At the ML-r²SCAN shifted to the HSE06 gap level, Hf2 In2 Mn1 Se6 [P1, no. 1] shows a theoretical maximum power conversion efficiency of a 0.5 μm thick solar cell from direct absorption of 20.5 %.
According to ML-r²SCAN+rVV10 shifted to the HSE06 gap, LaTaTe3Se10 [P21/m] has a theoretical maximum power conversion efficiency of a 0.5 μm thick solar cell from direct absorption of 22.1 %.
According to ML-r²SCAN shifted to the HSE06 gap, BaBON [Pca21] has a theoretical maximum power conversion efficiency of a 0.5 μm thick solar cell from direct absorption of 0.0 %.
At the ML-r²SCAN+rVV10 shifted to the HSE06 gap level, Se5 Si2 Tl2 [C2/c, no. 15] shows a theoretical maximum power conversion efficiency of a 0.5 μm thick solar cell from direct absorption of 7.2 %.
At the ML-r²SCAN shifted to the HSE06 gap+SOC level, Ge4 O9 Rb2 [P6_3/m, no. 176] shows a theoretical maximum power conversion efficiency of a 0.5 μm thick solar cell from direct absorption of 0.0 %.
According to ML-r²SCAN+rVV10 shifted to the HSE06 gap, Li3AtBr2 [Cc] has a theoretical maximum power conversion efficiency of a 0.5 μm thick solar cell from direct absorption of 0.0 %.
According to ML-r²SCAN+rVV10 shifted to the HSE06 gap, S2 Te1 Zr1 [P2_1/m, no. 11] has a theoretical maximum power conversion efficiency of a 0.5 μm thick solar cell from direct absorption of 13.4 %.
At the ML-r²SCAN+rVV10 shifted to the HSE06 gap level, Nb1 P1 S4 [C2/m, no. 12] shows a theoretical maximum power conversion efficiency of a 0.5 μm thick solar cell from direct absorption of 24.8 %.
According to ML-r²SCAN shifted to the HSE06 gap, Al5 Nd3 S12 [Ia-3d, no. 230] has a theoretical maximum power conversion efficiency of a 0.5 μm thick solar cell from direct absorption of 1.8 %.
According to ML-r²SCAN+rVV10 shifted to the HSE06 gap, Ag2 Be4 K4 S7 [C2/c, no. 15] has a theoretical maximum power conversion efficiency of a 0.5 μm thick solar cell from direct absorption of 0.5 %.
At the ML-r²SCAN+rVV10 shifted to the HSE06 gap level, Bi2 Cu1 In1 Se5 [Cmc2_1, no. 36] shows a theoretical maximum power conversion efficiency of a 0.5 μm thick solar cell from direct absorption of 22.8 %.
According to ML-r²SCAN shifted to the HSE06 gap, GdHPt3S4O13 [R-3] has a theoretical maximum power conversion efficiency of a 0.5 μm thick solar cell from direct absorption of 0.6 %.
At the ML-r²SCAN+rVV10 shifted to the HSE06 gap level, Be1 Ge1 Sb2 [I-42d, no. 122] shows a theoretical maximum power conversion efficiency of a 0.5 μm thick solar cell from direct absorption of 4.9 %.
At the ML-r²SCAN shifted to the HSE06 gap level, Au1 Cu1 O5 V1 [Cmme, no. 67] shows a theoretical maximum power conversion efficiency of a 0.5 μm thick solar cell from direct absorption of 3.0 %.
According to ML-r²SCAN+rVV10 shifted to the HSE06 gap, SrCa2GeS4 [Pm] has a theoretical maximum power conversion efficiency of a 0.5 μm thick solar cell from direct absorption of 27.3 %.
At the ML-r²SCAN+rVV10 shifted to the HSE06 gap level, Cl6 In1 Rb2 Tl1 [R3, no. 146] shows a theoretical maximum power conversion efficiency of a 0.5 μm thick solar cell from direct absorption of 0.0 %.
At the ML-r²SCAN+rVV10 shifted to the HSE06 gap level, C4H5ON2F [P3, no. 143] shows a theoretical maximum power conversion efficiency of a 0.5 μm thick solar cell from direct absorption of 0.0 %.
At the ML-r²SCAN+rVV10 shifted to the HSE06 gap level, Na2CdS2 [Ibam] shows a theoretical maximum power conversion efficiency of a 0.5 μm thick solar cell from direct absorption of 5.3 %.
According to ML-r²SCAN+rVV10 shifted to the HSE06 gap, Fr1 H5 K4 [C2/m, no. 12] has a theoretical maximum power conversion efficiency of a 0.5 μm thick solar cell from direct absorption of 0.4 %.
At the ML-r²SCAN shifted to the HSE06 gap level, Cu1 In2 Nb1 O6 [P2_1/c, no. 14] shows a theoretical maximum power conversion efficiency of a 0.5 μm thick solar cell from direct absorption of 18.6 %.
At the ML-r²SCAN shifted to the HSE06 gap level, Ba2 Cd3 F30 Hg1 Sb4 [Cmmm, no. 65] shows a theoretical maximum power conversion efficiency of a 0.5 μm thick solar cell from direct absorption of 0.0 %.
According to ML-r²SCAN+rVV10 shifted to the HSE06 gap, Cl5 I1 K6 [P-43n, no. 218] has a theoretical maximum power conversion efficiency of a 0.5 μm thick solar cell from direct absorption of 0.0 %.
At the ML-r²SCAN+rVV10 shifted to the HSE06 gap level, C33H24N4 [P1] shows a theoretical maximum power conversion efficiency of a 0.5 μm thick solar cell from direct absorption of 4.8 %.
According to ML-r²SCAN+rVV10 shifted to the HSE06 gap, C2H3ClCu2N4S [C2/c, no. 15] has a theoretical maximum power conversion efficiency of a 0.5 μm thick solar cell from direct absorption of 0.6 %.
According to ML-r²SCAN shifted to the HSE06 gap, NZP-type SrTi4(PO4)6 has a theoretical maximum power conversion efficiency of a 0.5 μm thick solar cell from direct absorption of 0.0 %.
At the ML-r²SCAN+rVV10 shifted to the HSE06 gap level, F6 Hg3 Pu1 S2 [C2/m, no. 12] shows a theoretical maximum power conversion efficiency of a 0.5 μm thick solar cell from direct absorption of 1.3 %.
According to ML-r²SCAN shifted to the HSE06 gap, Al1 Ga2 O6 Y1 [C2/c, no. 15] has a theoretical maximum power conversion efficiency of a 0.5 μm thick solar cell from direct absorption of 0.0 %.
At the ML-r²SCAN shifted to the HSE06 gap level, Na3Ca4(PO4)3(SeO3) [P63] shows a theoretical maximum power conversion efficiency of a 0.5 μm thick solar cell from direct absorption of 0.0 %.
At the ML-r²SCAN shifted to the HSE06 gap+SOC level, Br6 Cs1 Rb1 Te1 [P312, no. 149] shows a theoretical maximum power conversion efficiency of a 0.5 μm thick solar cell from direct absorption of 5.2 %.
At the ML-r²SCAN+rVV10 shifted to the HSE06 gap level, Au1 Rb3 S2 [R-3c, no. 167] shows a theoretical maximum power conversion efficiency of a 0.5 μm thick solar cell from direct absorption of 0.3 %.
According to ML-r²SCAN+rVV10 shifted to the HSE06 gap, AlC5NH5I3 [P-1, no. 2] has a theoretical maximum power conversion efficiency of a 0.5 μm thick solar cell from direct absorption of 0.2 %.
At the ML-r²SCAN+U shifted to the HSE06 gap level, Cr2 F11 Pb2 Y1 [P3_2, no. 145] shows a theoretical maximum power conversion efficiency of a 0.5 μm thick solar cell from direct absorption of 0.1 %.